Provenance: each value below was estimated by a machine-learned model emulating the named method, and none was calculated or measured. Some random noise has been added.

As for an interstitial ruthenium atom at the Ag<sub>3</sub>Sn/Si(100) interface (remark: an idealized interface), the segregation energy (minimum dopant energy over interface sites minus its energy within the semiconductor) with ML-r2SCAN comes out at -1.13 eV.
Based on ML-HSE06, the binding energy of the complex (neutral pair from neutral constituents, positive if bound) for interstitial Ru complexed with substitutional C on the As site in zinc-blende GaAs is estimated at 1.15 eV.
ML-r2SCAN | an extra nickel atom between lattice sites at the interface that Si(110) forms with HfN (rock salt) (remark: an idealized interface) | best-site segregation energy (interface minus semiconductor interior) | -1.5 eV
If ML-HSE06 is used for the carbon–zinc complex (C_{i}–Zn_{i}) in rutile TiO2, the resulting binding energy of the complex for neutral pair from neutral constituents (energy released on pairing) is 0.5 eV.
The ML-r2SCAN prediction for the bulk-to-interface transfer energy (dopant energy at the best interface site minus that in the semiconductor) of a single nickel interstitial at the SiGe(110) face beneath a layer of Ni<sub>2</sub>Si (remark: an idealized interface) is -1.4 eV.
The ML-r2SCAN result for the relaxed work of separation of Bi(0001) in contact with MgO(001) across an interface containing 4.7 atoms of carbon per square nanometre (remark: not checked against measurements) is 0.29 J m⁻².
Within ML-r2SCAN, the minimum segregation energy (interface minus semiconductor interior, at the most favourable site) for sulfur occupying one Si site at the junction of TaB<sub>2</sub> (AlB2 type) and Si(110) (remark: an idealized interface) comes to -3.46 eV.
Next is the B_Si substitutional defect placed at the NbCrN-on-Si(100) interface (remark: an idealized interface), where ML-r2SCAN puts the segregation energy (energy change on moving the dopant from inside the semiconductor to its most stable interface site) at -1.2 eV.
System: the Sn(100)/SrO(110) interface with an amount of sulfur equivalent to 1.00 ML (remark: not checked against measurements); functional: ML-r2SCAN; relaxed adhesion energy (work per area to split the interface, minimized over which surface keeps the impurity): about 0.87 J m⁻².
We consider a ruthenium–aluminum defect pair (Ru_i–Al_i) in Si2N2O (Cmc2_1), for which the ML-HSE06 E_b for neutral pair from neutral constituents (positive means attraction) is 2.50 eV.
This section concerns one sulfur atom in an interstitial position at the interface that Si(111) forms with Re (hcp) (remark: an idealized interface), whose segregation energy (minimum dopant energy over interface sites minus its energy within the semiconductor) in ML-r2SCAN is -1.3 eV.
In this work, the binding energy (positive if they attract) (between neutral defects) for a nearest-neighbor Ca_Ge–V_Ge pair in zinc-blende SiGe (an ordered alloy) at the ML-HSE06 level is 3.1 eV.
Estimated relaxed work of adhesion for Cu(111) in contact with LaScO<sub>3</sub>(100) across an interface containing 13.1 atoms of fluorine per square nanometre (remark: not checked against measurements) (ML-r2SCAN): 1.28 J m⁻².
For a system consisting of V<sub>5</sub>Si<sub>3</sub> on SiGe(110) with an interstitial scandium atom at the interface (remark: an idealized interface), the ML-r2SCAN bulk-to-interface segregation energy is -2.1 eV.
Using ML-HSE06, we find that the interstitial-to-cluster binding energy for a single oxygen interstitial held at the BV complex in elemental silicon (Si) (remark: all defects neutral) is 2.4 eV.
With exchange and correlation described by ML-HSE06, the complex binding energy (neutral pair from neutral constituents, positive if bound) for the v_Ge–Alᵢ pair in zinc blende SiGe (modeled as an ordered alloy) is 4.4 eV.
